Estimated by a model fitted to DFT

At the ML-hybrid DFT (HSE06) level, the Mg_Ga-B_Ga complex in β-Ga2O3 (remark: shallow levels aren't counted) shows a (1-/0) thermodynamic transition level below the conduction band edge of 3.02 eV.
According to surrogate hybrid DFT (HSE06), the Zn_In-Be_In complex in bixbyite In2O3 (remark: shallow levels aren't counted) has a (0/1+) thermodynamic transition level below the conduction band edge of 1.71 eV.
According to surrogate hybrid DFT (HSE06), the Mn_i-Cu_Zn complex in zinc blende ZnS (F-43m, No. 216) (remark: shallow levels aren't counted) has a (0/1+) thermodynamic transition level below the conduction band edge of 1.84 eV.
According to ML-predicted hybrid DFT (HSE06), the Si_i-Co_i complex in diamond cubic Si (Fd-3m, No. 227) (remark: shallow levels aren't counted) has a (1-/0) thermodynamic transition level below the conduction band edge of 0.19 eV.
At the surrogate hybrid DFT (HSE06) level, Ge on Si's site next to Nb on Si's site in HfSiO4 (I41/amd) (remark: shallow levels aren't counted) shows a (1+/2+) thermodynamic transition level below the conduction band edge of 7.22 eV.
At the ML-estimated hybrid DFT (HSE06) level, the Ni_i-Fe_i complex in A-type La2O3 (remark: shallow levels aren't counted) shows a (1-/0) thermodynamic transition level below the conduction band edge of 0.37 eV.
At the surrogate hybrid DFT (HSE06) level, the O_i-Ag_C complex in 4H-SiC (remark: shallow levels aren't counted) shows a (1-/0) thermodynamic transition level below the conduction band edge of 1.6 eV.
At the surrogate hybrid DFT (HSE06) level, the Si_Ge-O_Ge complex in diamond-cubic Ge (remark: shallow levels aren't counted) shows a (1-/0) thermodynamic transition level below the conduction band edge of 0.1 eV.
According to ML-estimated hybrid DFT (HSE06), the H_i-Si_O complex in monoclinic HfO2 (P21/c, No. 14) (remark: shallow levels aren't counted) has a (3+/5+) thermodynamic transition level below the conduction band edge of 3.49 eV.
At the ML-hybrid DFT (HSE06) level, La on Al's site next to O on N's site in wurtzite AlN (P63mc) (remark: shallow levels aren't counted) shows a (1-/1+) thermodynamic transition level below the conduction band edge of 0.7 eV.
At the ML-hybrid DFT (HSE06) level, Ga on W's site next to a vacancy of W in 2H-WS2 (P63/mmc) (remark: shallow levels aren't counted) shows a (1-/0) thermodynamic transition level below the conduction band edge of 1.21 eV.
At the estimated hybrid DFT (HSE06) level, interstitial Be next to interstitial C in ZrSiO4 (I41/amd) (remark: shallow levels aren't counted) shows a (4+/6+) thermodynamic transition level below the conduction band edge of 4.37 eV.